ML-r2SCAN shifted to the HSE06 gap + spin-orbit coupling predicts that GaScF6 (space group R-3) has a birefringence at long wavelengths of 0.0027.

ML-r2SCAN predicts that Zn2Au4GeBi (space group P-3m1) has a states at Fermi level with spin-orbit coupling of 0.315 per eV per atom.

ML-r2SCAN predicts that CoRhS2 (space group P21/m) (remark: probably metallic, and in good metals electrons carry most of the heat) has a minimum lattice thermal conductivity of 1.03 W/(m K).

ML-r2SCAN+rVV10 predicts that Sn6Te3Se2S (space group C2/m) has a colour CIELAB (L*) of 86.3.

ML-HSE06 gives Al2Ni2O5 (space group P4/mmm) a reflectance below the gap of 0.106.

ML-HSE06 gives RbK2CuH6 (space group Pna21) a predicted least direct gap with spin-orbit coupling of 3.65 eV.

ML-HSE06 gives an As-on-Cs antisite in CsLi2As (space group I41/amd) (remark: further charges may be stable) a transition level below conduction band (+1/0) of 1.19 eV.

ML-r2SCAN predicts that ussingite (Na2AlSi3O8(OH)) has a vibrational free energy (200 K) of 93.8 meV/atom.

ML-r2SCAN predicts that SrPtIn4 (space group Cmcm) has an interband ε2 (1 eV) of 42.7.

ML-r2SCAN predicts that Ta7MoN8 (space group Imm2) has a rms Fermi velocity of 5.03 ×10⁵ m/s.

ML-r2SCAN predicts that Ca3ZnAu4 (space group P4/mmm) has a reflectance (550 nm) of 60.2 %.

ML-r2SCAN+rVV10 gives Ca2CdZn2Te5 (space group I-4m2) a highest longitudinal phonon frequency at gamma of 245 cm-1.

ML-r2SCAN gives Y2CoN3 (space group Immm) a resistivity times mean free path along worst axis of 259 ×10⁻¹⁶ Ω m².

ML-r2SCAN gives SrMg4Ga (space group P4/mbm) a resistivity times mean free path along best axis of 15.9 ×10⁻¹⁶ Ω m².

ML-r2SCAN predicts that K5Ba35Ta2Zn8Ga14 (space group I4/mcm) has an elastic constant (C44) of 9.6 GPa.

ML-r2SCAN+rVV10 predicts that HfNF (space group R-3m) has an elastic constant (C11) of 342 GPa.

ML-r2SCAN predicts that a neutral W vacancy in W4Co7Si (space group R-3m) (W-rich) has a unrelaxed formation energy of 2.66 eV.

ML-r2SCAN+rVV10 predicts that PbSr(AlO3)2 (space group P21/c) has a net magnetic moment of 0.000 μB per atom.

ML-r2SCAN+rVV10 predicts that Cs4USe4 (space group I-42m) has a hole mass (in the ab plane) of 16.8 m_e.

ML-r2SCAN predicts that lithium indium tungstate (LiInW2O8) (space group P2/c) has a predicted least direct gap slope with log volume of -1.17 eV.

ML-r2SCAN+U shifted to the HSE06 gap gives Sr5MnO6 (space group C2/m) a predicted onset above band gap of 0.420 eV.

ML-r2SCAN+U shifted to the HSE06 gap gives SrCuFeF7 (space group Cc) a birefringence at long wavelengths of 0.031.

ML-r2SCAN gives Ca2HfO4 (space group Pbam) (temperature: 300 K) an isochoric heat capacity of 2.53 MJ/(m³ K).

ML-r2SCAN+rVV10 predicts that RhOCl (space group Cc) has a vibrational free energy (200 K) of 49.0 meV/atom.

ML-r2SCAN+U+rVV10 shifted to the HSE06 gap gives (H3O)Fe(AsI6)2I (space group Pnma) an efficiency of an ideal solar cell 0.5 μm thick by direct absorption of 20.3 %.

ML-r2SCAN+rVV10 gives PdPtGa (space group Pnma) a Young's modulus of 145 GPa.

ML-r2SCAN predicts that Ti16Mn21Co7Si24 (space group R3m) has a rms Fermi velocity of 1.43 ×10⁵ m/s.

ML-r2SCAN predicts that SrLaSi (space group P21/c) has a permittivity at 633 nm (ε1) of 5.7.

ML-r2SCAN+rVV10 gives ScB12(110) covered by NbC(100), fit 3 a contact potential of -1.37 eV.

ML-r2SCAN gives ScPt3Bi2 (space group P63/mmc) a hydrostatic bulk modulus of 108 GPa.

ML-r2SCAN shifted to the HSE06 gap gives CsTl2MgF5 (space group Immm) a birefringence at 589 nm of 0.059.

ML-r2SCAN and HSE06 gives La3MnInS7 (space group P63) a size of hydrostatic d of 14.99 pC/N.